{"compound": "SiC2N4 (110) [Pn-3m]/B6As (01-12) [R-3m] stack", "method": "ML-r2SCAN+rVV10 with HSE06 band edges", "valence offset (film less substrate) [eV]": -0.69}
{"compound": "a-S40As33Ge11Sb11Se5", "method": "ML-hybrid DFT (HSE06)", "remark": "a learned potential made the glass", "estimated gap without tail states [eV]": 2.21}
{"compound": "Al0.375Ga0.625As0.1875Sb0.8125/InxAl1−xSb (x = 0.25) heterojunction, (110) orientation, at the in-plane lattice constant of InAs0.8125P0.1875", "method": "ML-HSE06 + SOC", "remark": "this method failed a lab check", "hole barrier from the first layer into the second [eV]": -0.09}
{"compound": "Ag3Ni3PdO8", "space_group": "C2/m", "method": "ML-hybrid DFT (HSE06)", "estimated band gap [eV]": 0.09}
{"compound": "La4Y3HfAs7", "space_group": "Imma", "method": "ML-r2SCAN+rVV10", "formation energy [eV per atom]": -1.69}
{"compound": "PdTe2–MoTe2 monolayer interface", "method": "ML-r2SCAN+rVV10 with HSE06 band edges", "remark": "this method failed a lab check", "electron barrier [eV]": 0.84}
{"compound": "amorphous Si73Ti27 oxide", "method": "an ML model of a learned potential", "density [g/cm³]": 2.48}
{"compound": "Cmcm ScGe2(001) on Fm-3m Li2Te(111)", "method": "ML-r2SCAN+rVV10", "remark": "this method failed a lab check", "work of separation [J/m²]": 0.53}